Estimates, from a fitted model

# ML-estimated Young's modulus [GPa]
Ti0.28Nb0.72FeSb | 210
Sm0.79Si2Mg2.21 | 120
Ge3 Ni2 | 150
TePH9C3 | 12